Approximate values from a learned model for possibly hypothetical materials.

ML-r2SCAN+rVV10 predicts that CuAu(101) bonded to Ti-terminated Ti2AlC(0001) (remark: this method failed a lab check) has a work of separation of 4.24 J/m².

ML-r2SCAN+rVV10 gives Y(0001) bonded to Sr-terminated SrHfO3(010) (remark: this method failed a lab check) a work of separation of 1.40 J/m².

ML-r2SCAN+rVV10 gives W(110) bonded to RhSi(001) (remark: this method failed a lab check) a work of separation of 4.37 J/m².

ML-r2SCAN+rVV10 gives K(110) bonded to HfSiO4(101) (remark: this method failed a lab check) a work of separation of 0.88 J/m².

ML-r2SCAN+rVV10 predicts that La(111) bonded to Si-terminated Ti3SiC2(0001) (remark: this method failed a lab check) has a work of separation of 3.19 J/m².

ML-r2SCAN+rVV10 gives Ca(111) bonded to MgWO4(010) (remark: this method failed a lab check) a work of separation of 1.39 J/m².

ML-r2SCAN+rVV10 gives TiAl(101) bonded to SrO(001) (remark: this method failed a lab check) a work of separation of 1.08 J/m².

ML-r2SCAN+rVV10 predicts that Tl(0001) bonded to SrF2(111) (remark: this method failed a lab check) has a work of separation of 0.31 J/m².

ML-r2SCAN+rVV10 gives Rh(001) bonded to PtSi(210) (remark: this method failed a lab check) a work of separation of 4.10 J/m².

ML-r2SCAN+rVV10 gives Fe(110) bonded to B2O3(01−11) (remark: this method failed a lab check) a work of separation of 0.71 J/m².

ML-r2SCAN+rVV10 predicts that Na(110) bonded to Ti-terminated Ti2SC(0001) (remark: this method failed a lab check) has a work of separation of 1.47 J/m².

ML-r2SCAN+rVV10 gives Co(0001) bonded to diamond-structured C(111) (remark: this method failed a lab check) a work of separation of 2.08 J/m².

ML-r2SCAN+rVV10 predicts that Ag(001) on HfSi2(101) (C49 structure) (remark: this method failed a lab check) has a work of separation of 2.12 J/m².

ML-r2SCAN+rVV10 gives Ga(010) on TaN-ended Ta2N(10−11) (ε-Fe2N structure) (remark: this method failed a lab check) a work of separation of 2.18 J/m².

ML-r2SCAN+rVV10 predicts that Na(110) bonded to WC-terminated W2C(110) (remark: this method failed a lab check) has a work of separation of 1.61 J/m².

ML-r2SCAN+rVV10 gives CuPd(110) bonded to Mo-terminated Mo2B(001) (remark: this method failed a lab check) a work of separation of 4.53 J/m².

ML-r2SCAN+rVV10 gives Nb(110) bonded to Si-terminated Ti3SiC2(0001) (remark: this method failed a lab check) a work of separation of 4.81 J/m².

ML-r2SCAN+rVV10 predicts that Zr(0001) bonded to SrVO3(110) (remark: this method failed a lab check) has a work of separation of 3.18 J/m².

ML-r2SCAN+rVV10 predicts that CuZn(110) bonded to Li3PO4(110) (remark: this method failed a lab check) has a work of separation of 0.43 J/m².

ML-r2SCAN+rVV10 gives Ir(001) on LiYF4(101) (scheelite structure) (remark: this method failed a lab check) a work of separation of 0.56 J/m².

ML-r2SCAN+rVV10 gives Al(111) bonded to B-terminated YB2(0001) (remark: this method failed a lab check) a work of separation of 3.83 J/m².

ML-r2SCAN+rVV10 predicts that CuPd(110) bonded to Mo5Si3(101) (remark: this method failed a lab check) has a work of separation of 3.85 J/m².

ML-r2SCAN+rVV10 gives Sr(001) bonded to ZnWO4(010) (remark: this method failed a lab check) a work of separation of 1.53 J/m².

ML-r2SCAN+rVV10 gives Mg(0001) bonded to S-terminated Ti2SC(0001) (remark: this method failed a lab check) a work of separation of 1.82 J/m².

ML-r2SCAN+rVV10 gives Mg(0001) bonded to SnO2(110) (remark: this method failed a lab check) a work of separation of 2.52 J/m².

ML-r2SCAN+rVV10 predicts that Bi(0001) bonded to La2SiO5(−101) (remark: this method failed a lab check) has a work of separation of 0.36 J/m².

ML-r2SCAN+rVV10 gives Au(111) bonded to Mg-terminated KMgF3(001) (remark: this method failed a lab check) a work of separation of 0.48 J/m².

ML-r2SCAN+rVV10 gives Cu3Au(111) bonded to CaTiO3(100) (remark: this method failed a lab check) a work of separation of 0.87 J/m².

ML-r2SCAN+rVV10 predicts that Pb(111) bonded to HfSiO4(101) (remark: this method failed a lab check) has a work of separation of 0.67 J/m².

ML-r2SCAN+rVV10 gives Sb(0001) bonded to C-terminated Ti3AlC(001) (remark: this method failed a lab check) a work of separation of 1.24 J/m².

ML-r2SCAN+rVV10 predicts that CuPd(110) bonded to Y2SiO5(−111) (remark: this method failed a lab check) has a work of separation of 1.17 J/m².

ML-r2SCAN+rVV10 predicts that Cr(110) bonded to NiSi2(111) (remark: this method failed a lab check) has a work of separation of 3.51 J/m².